Estimates from a network trained on simulations for possibly hypothetical materials (not first-principles results)

When InGe3N5 [#29] is calculated with ML-r2SCAN meta-GGA, the average linear thermal expansion coefficient at 300 K is 3.5 ppm/K.
When Ag2CdSnS4 (silver cadmium tin sulfide) [#121] is calculated with ML-r2SCAN meta-GGA, the average linear thermal expansion coefficient at 300 K is 4.6 ppm/K.
We ran ML-r2SCAN+rVV10, quasi-harmonic to first order on intermetallic Li4CaBi2 [#166] and found that its r²SCAN orientation-averaged coefficient of linear thermal expansion at 300 K is 23.9 ppm/K.
We ran ML-r2SCAN meta-GGA on titanium sesquisulfide [#148] and found that its average linear thermal expansion coefficient at 300 K is 11.3 ppm/K.